Machine-learning estimates, not calculations

Q: What does ML-estimated r2SCAN+rVV10 give for FePt(101) [P4/mmm] on ZnGeN2(010) [Pna21] (remark: this method failed a lab check: work of separation)?
A: The ideal work of separation (W_sep) is 1.92 J m-2.

Task: estimate the ML-estimated r2SCAN+rVV10 result for Pm-3m YbIn(110) on P6/mmm BaAg5(11-21).
Answer: ideal work of separation (W_sep) 1.7 J m-2

Q: What does ML-estimated r2SCAN+rVV10 give for P63/mmc Cd(0001) on Fd-3m ZrW2(100)?
A: The ideal work of separation (W_sep) is 2.98 J m-2.

Task: estimate the ML-estimated r2SCAN+rVV10 result for Pmmn Cu3Al(021) on P63/mmc Ru(10-10).
Answer: ideal work of separation (W_sep) 4.73 J m-2